Estimates for ideal, clean interfaces

La (001) in contact with B-terminated TaB2 (0001) / ML-predicted r2SCAN+rVV10 (remark: this method has passed no lab check, and failed one on pairs that react) / work of separation: 3.65 J/m²
V (100) [Im-3m] grown on NbGe2 (10-10) [P6_222] / ML-predicted r2SCAN+rVV10 / work of separation: 3.85 J/m²
P6/mmm ZrB2(10-11) on Pn-3m SiC2N4(111) / ML-predicted r2SCAN+rVV10 (remark: this method failed a lab check: work of separation) / work of separation: 1.85 J/m²
Ti5Se4 (110) [I4/m] grown on Mg (10-10) [P6_3/mmc] / ML-predicted r2SCAN+rVV10 / work of separation: 0.88 J/m²
ZrC (100) [Fm-3m] grown on HfSi (210) [Pnma] / ML-predicted r2SCAN+rVV10 / work of separation: 2.12 J/m²
La2Zr2O7 (110) [Fd-3m] grown on Sr2PdO3 (001) [Immm] / ML-predicted r2SCAN+rVV10 / work of separation: 1.12 J/m²
K (111) [Im-3m] grown on Dy (10-11) [P6_3/mmc] / ML-predicted r2SCAN+rVV10 / work of separation: 0.62 J/m²
CuRhO2 (10-14) [R-3m] grown on CaF2 (110) [Fm-3m] / ML-predicted r2SCAN+rVV10 / work of separation: 0.44 J/m²
PdSi (011) [Pnma] grown on Ti2Se (010) [Pnnm] / ML-predicted r2SCAN+rVV10 / work of separation: 2.94 J/m²
TiN (100) [Fm-3m] grown on ScSb (100) [Fm-3m] / ML-predicted r2SCAN+rVV10 / work of separation: 1.09 J/m²
Sm (0001) [P6_3/mmc] grown on Nb6C5 (11-1) [C2/m] / ML-predicted r2SCAN+rVV10 / work of separation: 3.32 J/m²
Ir (111) [Fm-3m] grown on Nb2Se (001) [C2/m] / ML-predicted r2SCAN+rVV10 / work of separation: 2.65 J/m²
NbTe2 (20-1) [C2/m] grown on Sb (0001) [R-3m] / ML-predicted r2SCAN+rVV10 / work of separation: 0.34 J/m²
Ti6Ge5 (010) [Ibam] grown on Cs2S3 (010) [Cmc2_1] / ML-predicted r2SCAN+rVV10 (remark: this method failed a lab check: work of separation) / work of separation: 0.79 J/m²
Ti3Al (0001) [P6_3/mmc] grown on Cr3Si (111) [Pm-3n] / ML-predicted r2SCAN+rVV10 / work of separation: 4.75 J/m²
HgIn (01-12) [R-3m] grown on Ag2O (100) [Pn-3m] / ML-predicted r2SCAN+rVV10 (remark: this method failed a lab check: work of separation) / work of separation: 1.94 J/m²
Cu3Ge (100) [Pmmn] grown on Ta3B2 (111) [P4/mbm] / ML-predicted r2SCAN+rVV10 / work of separation: 4.01 J/m²
Ag (111) [Fm-3m] grown on MoO2 (001) [P4_2/mnm] / ML-predicted r2SCAN+rVV10 / work of separation: 1.29 J/m²
CaSe (100) [Fm-3m] grown on RuSb2 (101) [Pnnm] / ML-predicted r2SCAN+rVV10 / work of separation: 0.65 J/m²
I41/amd YSi2(103) on P42/mnm CoF2(100) / ML-predicted r2SCAN+rVV10 (remark: this method failed a lab check: work of separation) / work of separation: 1.1 J/m²
Cr (110) in contact with BeO (11−20) / ML-predicted r2SCAN+rVV10 (remark: this method failed a lab check: a work of adhesion's change between two substrates) / work of separation: 1.2 J/m²
Pm-3m YMg(100) on F-43m GaP(110) / ML-predicted r2SCAN+rVV10 (remark: this method failed a lab check: work of separation) / work of separation: 2.43 J/m²
Mo (111) [Im-3m] grown on Er2O2Se (0001) [P-3m1] / ML-predicted r2SCAN+rVV10 (remark: this method failed a lab check: work of separation) / work of separation: 1.94 J/m²
ThRh3 (100) [Pm-3m] grown on Ti4O5 (100) [I4/m] / ML-predicted r2SCAN+rVV10 / work of separation: 4.18 J/m²